1. a-C₆₄Si₃₁N₅ (mass density 2.896 g cm⁻³): ML-r2SCAN+rVV10 (remark: a learned potential made the glass) Young's modulus (Y) 298 GPa
2. amorphous Nb49Hf26Fe16Si9 oxide: ML-r2SCAN+rVV10 (remark: a learned potential made the glass) Young's modulus (Y) 86 GPa
3. a-B₆₁C₂₀N₁₀Si₉ (mass density 1.938 g cm⁻³): ML-r2SCAN+rVV10 (remark: a learned potential made the glass) Young's modulus (Y) 174 GPa
4. amorphous Hf86N14 oxide: ML-r2SCAN+rVV10 (remark: a learned potential made the glass) Young's modulus (Y) 146 GPa
5. a-(HfO₂)₀.₉₂₈(B₂O₃)₀.₀₃₁(SiO₂)₀.₀₄₁: ML-r2SCAN+rVV10 (remark: a learned potential made the glass) Young's modulus (Y) 144 GPa
6. a-Ge₄₁Sb₃Te₁₅S₄₁ (at.%): ML-r2SCAN+rVV10 (remark: a learned potential made the glass) Young's modulus (Y) 26.3 GPa
7. a-Ni₅₀C₃₀N₂₀ (mass density 2.359 g cm⁻³): ML-r2SCAN+rVV10 (remark: a learned potential made the glass) Young's modulus (Y) 168 GPa
8. amorphous Fe67Ta24B9: ML-DFT (r2SCAN) (remark: a learned potential made the glass; the modulus is about 15% above a fully relaxed glass's) Young's modulus (Y) 157 GPa
9. Ni₄₂W₂₄B₃₄ metallic glass (at.%): ML-DFT (r2SCAN) (remark: a learned potential made the glass; the modulus is about 15% above a fully relaxed glass's) Young's modulus (Y) 214 GPa
10. a-(Ta₂O₅)₀.₆₉(P₂O₅)₀.₂₅(B₂O₃)₀.₀₆: ML-r2SCAN+rVV10 (remark: a learned potential made the glass) Young's modulus (Y) 77 GPa
11. a-Ge₂₄Sb₄₄Se₃₂ (at.%): ML-r2SCAN+rVV10 (remark: a learned potential made the glass) Young's modulus (Y) 30.6 GPa
12. Co₅₅Fe₂₇La₁₈ metallic glass (at.%): ML-DFT (r2SCAN) (remark: a learned potential made the glass; the modulus is about 15% above a fully relaxed glass's) Young's modulus (Y) 82 GPa
13. Zr₇₂Li₂₁C₇ metallic glass (at.%): ML-DFT (r2SCAN) (remark: a learned potential made the glass; the modulus is about 15% above a fully relaxed glass's) Young's modulus (Y) 62 GPa
14. a-As₅Sb₂Te₄₅Se₄₈ (at.%): ML-r2SCAN+rVV10 (remark: a learned potential made the glass) Young's modulus (Y) 16.7 GPa
15. amorphous Ge18Sn15Te67: ML-r2SCAN+rVV10 (remark: a learned potential made the glass) Young's modulus (Y) 23.2 GPa
16. a-Ge₂₈Te₅₇Se₁₅ (at.%): ML-r2SCAN+rVV10 (remark: a learned potential made the glass) Young's modulus (Y) 19.5 GPa
17. a-(TiO₂)₀.₈₀₂(In₂O₃)₀.₁₉₈: ML-r2SCAN+rVV10 (remark: a learned potential made the glass) Young's modulus (Y) 118 GPa
18. a-(TiO₂)₀.₈₈₃(Y₂O₃)₀.₁₁₇: ML-r2SCAN+rVV10 (remark: a learned potential made the glass) Young's modulus (Y) 124 GPa
19. amorphous Sb55Ge42S3: ML-r2SCAN+rVV10 (remark: a learned potential made the glass) Young's modulus (Y) 44.7 GPa
20. amorphous Zn51W31In18 oxide: ML-r2SCAN+rVV10 (remark: a learned potential made the glass) Young's modulus (Y) 66 GPa
21. Fe₇₁Mo₆Si₇B₁₆ metallic glass (at.%): ML-DFT (r2SCAN) (remark: a learned potential made the glass; the modulus is about 15% above a fully relaxed glass's) Young's modulus (Y) 170 GPa
22. amorphous Al69Hf31 oxynitride with 34% N: ML-r2SCAN+rVV10 (remark: a learned potential made the glass) Young's modulus (Y) 172 GPa
23. a-Zr₇₈Ni₁₇N₅ (at.%, mass density 2.417 g cm⁻³): ML-r2SCAN+rVV10 (remark: a learned potential made the glass) Young's modulus (Y) 86 GPa
24. a-Si₀.₆₄P₀.₃₆O₀.₈₉N₀.₈₆: ML-r2SCAN+rVV10 (remark: a learned potential made the glass) Young's modulus (Y) 142 GPa